Estimates from a network trained on simulations for known or invented materials:

We ran ML-r2SCAN on B in Ni at 750 K and found that its free energy of grain boundary segregation is -1.6 eV.
When La in Ir at 900 K is calculated with ML-r2SCAN, the free energy of grain boundary segregation is -2.2 eV.